formula & space group & theory & resistivity times mean free path [×10⁻¹⁶ Ω m²] \\
\hline
CaCo2Ge2 & I4/mmm & ML-DFT (r2SCAN) & 18.7 \\
Mg3Co8Ga & R3m & ML-DFT (r2SCAN) & 10.1 \\
MgCoPt6 & P4/mmm & ML-DFT (r2SCAN) & 8.8 \\
MgMn16Zn3Si4N8 & P63mc & ML-DFT (r2SCAN) & 42.3 \\
Pt$_2$CuGa$_5$ & Cmmm & ML-DFT (r2SCAN) & 12.1 \\
TaRhAu$_3$ & C2/c & ML-DFT (r2SCAN) & 20.3 \\
V$_2$AlPd$_9$ & P4/mmm & ML-DFT (r2SCAN) & 18.1 \\
RaPt$_3$O$_4$ & Pm-3n & ML-DFT (r2SCAN) & 68 \\
OsMnPt$_2$ & P4/mmm & ML-DFT (r2SCAN) & 10.7 \\
Pb$_2$Mn$_3$Ir$_2$Ga & Cm & ML-DFT (r2SCAN) & 27.0 \\
La$_3$Pd$_2$Sc$_4$ & C2/m & ML-DFT (r2SCAN) & 25.5 \\
LaFe4P12 & Im-3 & ML-DFT (r2SCAN) & 41.9 \\